A fitted model's guesses for possibly hypothetical materials:

Formula; Space group; Case; Method; Result
Ga2Pd2O7; #12; -; ML-r2SCAN, quasi-harmonic to first order; r²SCAN orientation-averaged coefficient of linear thermal expansion at 300 K 4.9 ppm/K
ScSbS3; #62; sulfur diffusion via vacancies, ion charge: -2, path: the easiest; ML-r2SCAN+rVV10 on a learned potential's paths; migration energy 0.85 eV